# Predictions of a model fitted to DFT for known or invented materials

According to ML-r2SCAN, rhombohedral Mg4Ag3Au (space group R-3m) has a ρλ product along the best axis of 10.0 ×10⁻¹⁶ Ω m².

According to ML-r2SCAN, Sc6ZnBi2 (space group P-62m) has a ρλ product along the best axis of 24.4 ×10⁻¹⁶ Ω m².

At the ML-r2SCAN level, orthorhombic Hf3Mn2Ge3 (space group Cmcm) shows a ρλ product along the best axis of 23.5 ×10⁻¹⁶ Ω m².

At the ML-r2SCAN level, tetragonal CrFe4Ga3 (space group I4/mmm) shows a ρλ product along the best axis of 15.9 ×10⁻¹⁶ Ω m².

According to ML-r2SCAN, tetragonal ordered Ba0.125Sr0.5Ca0.375 (space group P4/nmm) has a ρλ product along the best axis of 30.1 ×10⁻¹⁶ Ω m².

At the ML-r2SCAN+rVV10 level, tetragonal La2InSb4 (space group P-4m2) shows a ρλ product along the best axis of 21.3 ×10⁻¹⁶ Ω m².

At the ML-r2SCAN level, hexagonal Hf6CrSb2 (space group P-62m) shows a ρλ product along the best axis of 13.9 ×10⁻¹⁶ Ω m².

At the ML-r2SCAN level, tetragonal SrSiNiPRh (space group P4/nmm) shows a ρλ product along the best axis of 11.5 ×10⁻¹⁶ Ω m².